Formula; Functional; Remark; Threshold shift [V]
SiO₂/HfO₂ (amorphous, oxide dipole layer with Sn/C = 75/25); ML-r2SCAN; "a learned potential made the glass; this method failed a lab check; the HfO2 is largely crystalline"; -0.082
amorphous SiO2/HfO2 with an oxide layer of 75% Li and 25% Sc; ML-r2SCAN; "a learned potential made the glass; this method failed a lab check; the HfO2 is largely crystalline"; -0.715
SiO₂/HfO₂ (amorphous, oxide dipole layer with B/Gd = 75/25); ML-r2SCAN; "a learned potential made the glass; this method failed a lab check; the HfO2 is largely crystalline"; -0.263
amorphous SiO2/HfO2 with an oxide layer of 50% Ac and 50% Ti; ML-r2SCAN; "a learned potential made the glass; this method failed a lab check; the HfO2 is largely crystalline"; -0.376
SiO₂/HfO₂ (amorphous, oxide dipole layer with Rb/Sn = 50/50); ML-r2SCAN; "a learned potential made the glass; this method failed a lab check; the HfO2 is largely crystalline"; -1.112
a-SiO₂/CeO_x/a-HfO₂ (10.9×10¹⁴ Ce atoms/cm² in the interlayer); ML-r2SCAN; "a learned potential made the glass; this method failed a lab check; the HfO2 is largely crystalline"; -0.486
amorphous SiO2/HfO2 with an oxide layer of 50% Ge and 50% W; ML-r2SCAN; "a learned potential made the glass; this method failed a lab check; the HfO2 is largely crystalline"; -0.198
SiO₂/HfO₂ (amorphous, oxide dipole layer with Nd/Y = 50/50); ML-r2SCAN; "a learned potential made the glass; this method failed a lab check; the HfO2 is largely crystalline"; -0.505
SiO₂/HfO₂ (amorphous, oxide dipole layer with V/Ti = 50/50); ML-r2SCAN; "a learned potential made the glass; this method failed a lab check; the HfO2 is largely crystalline"; -0.207
SiO₂/HfO₂ (amorphous, oxide dipole layer with Lu/Mo = 75/25); ML-r2SCAN; "a learned potential made the glass; this method failed a lab check; the HfO2 is largely crystalline"; -0.153
amorphous SiO2/HfO2 with an oxide layer of 50% Nd and 50% Sc; ML-r2SCAN; "a learned potential made the glass; this method failed a lab check; the HfO2 is largely crystalline"; -0.381
SiO₂/HfO₂ (amorphous, oxide dipole layer with Dy/Ca = 50/50); ML-r2SCAN; "a learned potential made the glass; this method failed a lab check; the HfO2 is largely crystalline"; -0.668
SiO₂/HfO₂ (amorphous, oxide dipole layer with Ga/P = 50/50); ML-r2SCAN; "a learned potential made the glass; this method failed a lab check; the HfO2 is largely crystalline"; -0.156
SiO₂/HfO₂ (amorphous, oxide dipole layer with P/Lu = 75/25); ML-r2SCAN; "a learned potential made the glass; this method failed a lab check; the HfO2 is largely crystalline"; -0.378
SiO₂/HfO₂ (amorphous, oxide dipole layer with Li/Ti = 50/50); ML-r2SCAN; "a learned potential made the glass; this method failed a lab check; the HfO2 is largely crystalline"; -0.628
amorphous SiO2/HfO2 with an oxide layer of 75% C and 25% Ag; ML-r2SCAN; "a learned potential made the glass; this method failed a lab check; the HfO2 is largely crystalline"; -0.987
amorphous SiO2/HfO2 with an oxide layer of 50% B and 50% Sn; ML-r2SCAN; "a learned potential made the glass; this method failed a lab check; the HfO2 is largely crystalline"; -0.084
SiO₂/HfO₂ (amorphous, oxide dipole layer with V/Yb = 75/25); ML-r2SCAN; "a learned potential made the glass; this method failed a lab check; the HfO2 is largely crystalline"; -0.154
amorphous SiO2/HfO2 with an oxide layer of 75% Rb and 25% Nb; ML-r2SCAN; "a learned potential made the glass; this method failed a lab check; the HfO2 is largely crystalline"; -1.645
SiO₂/HfO₂ (amorphous, oxide dipole layer with Ca/Pr = 50/50); ML-r2SCAN; "a learned potential made the glass; this method failed a lab check; the HfO2 is largely crystalline"; -0.777
SiO₂/HfO₂ (amorphous, oxide dipole layer with Eu/Y = 75/25); ML-r2SCAN; "a learned potential made the glass; this method failed a lab check; the HfO2 is largely crystalline"; -0.404
amorphous SiO2/HfO2 with an oxide layer of 75% Pb and 25% Eu; ML-r2SCAN; "a learned potential made the glass; this method failed a lab check; the HfO2 is largely crystalline"; -0.800
SiO₂/HfO₂ (amorphous, oxide dipole layer with Sr/Sm = 75/25); ML-r2SCAN; "a learned potential made the glass; this method failed a lab check; the HfO2 is largely crystalline"; -1.026
SiO₂/HfO₂ (amorphous, oxide dipole layer with Po/Hg = 75/25); ML-r2SCAN; "a learned potential made the glass; this method failed a lab check; the HfO2 is largely crystalline"; -0.822